These calculated values have been blurred a little, so none is exact.

In the approximate r2SCAN+rVV10 description of orthorhombic Cu₂GeTe₃ (010)/tetragonal Pb₂ZrTiO₆ (100) [perovskite (110)] (remark: this method failed a lab check: work of separation), the work of separation is 0.03 J/m².
The predicted metastable transition level above valence band (+6/+5) for N on the O site adjacent to a H interstitial defect in polar orthorhombic hafnia (Pca2₁) (remark: the host may rearrange around N_O–H_i(+6); N_O–H_i(+6) may not be converged), using approximate DFT-HSE06, is about 1.03 eV.
For the Ge₀.₁₈₇₅Si₀.₈₁₂₅/Ge₀.₃₄₃₇₅Si₀.₆₅₆₂₅ interface, pseudomorphic on Si₀.₇₅Ge₀.₂₅(001), the electron barrier from the first layer into the second expected from approximate HSE06 + spin-orbit coupling is about -0.05 eV.
The short answer is that the approximate r2SCAN+rVV10 work of separation for cubic ZrN (100)/tetragonal Fe₂B (001) is about 2.5 J/m².
Evaluating the lowest energy found relative to the nearest pair (charge -1, 5.02 Å apart) for Mg on the Zn site adjacent to N on the O site in InGaZnO₄ (IGZO) (P2/m, ordered arrangement of the alloy atoms) with approximate DFT-r2SCAN gives 0.18 eV.
Here the energy relative to the main interface site (in place of Si, in the second atomic layer of Si) for Sb substituting for Ge or Si at the Ge/Si(110) heterointerface (sheet concentration of 1.59×10¹⁴ atoms/cm²) is given by approximate DFT-r2SCAN as about 0.0 eV.
